Approximate values from a learned model for materials that may not exist (not simulated directly).

ML-DFT (r2SCAN) run on YB2 [P6/mmm] finished: average linear thermal expansivity at T = 300 K = 6.6 ppm/K
ML-DFT (r2SCAN) run on Th2CN [R-3m] finished: Drude plasma frequency = 4.83 eV
ML-r2SCAN+rVV10 run on GeS2 [Fdd2, No. 43], neutral point defect V_S, S-rich finished: formation enthalpy = 1.24 eV
ML-DFT (r2SCAN) run on lithium zinc fluoride Li2ZnF4 [Fd-3m, No. 227] finished: ΔHf = -2.93 eV/atom
ML-r2SCAN+rVV10 run on C [P6_3/mmc, No. 194], dilute-limit Ge incorporation finished: ΔH_sol (elemental solute reference) = 6.00 eV
ML-DFT (r2SCAN) run on AuCu3/4H-SiC(0001) Schottky contact finished: interface energy E_int = 1.64 J m-2
ML-DFT (r2SCAN) run on GeO4Ti [Cmcm, No. 63], neutral point defect V_O, O-rich finished: formation enthalpy = 3.37 eV
ML-DFT (r2SCAN) run on intermetallic Y2Fe3Co(112) [Cmcm, No. 63] finished: workfunction = 3.21 eV
ML-DFT (r2SCAN) run on amorphous Ni44Zr38B18 (remark: a learned potential made the glass; the modulus is about 15% above a fully relaxed glass's) finished: Young's modulus of elasticity = 113 GPa
ML-hybrid DFT (HSE06) run on amorphous Ga88S6Sb6 (remark: a learned potential made the glass) finished: predicted band gap excluding tail states = 1.84 eV
ML-r2SCAN+rVV10 run on intermetallic YNiSn [P-62m, No. 189] finished: ΔHf = -0.71 eV/atom
ML-DFT (r2SCAN) run on amorphous W86La8Co6 oxide (remark: a learned potential made the glass) finished: low-frequency dielectric constant = 11.5